Values estimated by a neural network for possibly hypothetical materials.

## FeCoGe₂ (Pm-3m)
ML-r2SCAN results
reflectivity at 650 nm: 54.3 %

## Sc₄Pt₂AgSi (R-3m)
ML-r2SCAN results
reflectivity at 650 nm: 43.9 %

## BaMg₄Ti₂ (P4₂/mnm)
ML-r2SCAN results
reflectivity at 650 nm: 60.2 %

## Sc₄CoGa₈ (Pmm2)
ML-r2SCAN results
reflectivity at 650 nm: 53.6 %

## Au₂Zn₃Sn₂ (P6₃/mmc)
ML-r2SCAN results
reflectivity at 650 nm: 72.0 %

## Ba₂Pd₆ZnAl (C2/m)
ML-r2SCAN results
reflectivity at 650 nm: 50.3 %

## CaTaNiP₂ (I-4m2)
ML-r2SCAN results
reflectivity at 650 nm: 42.3 %

## Re₃Ge₇ (Cmcm)
ML-r2SCAN results
reflectivity at 650 nm: 46.3 %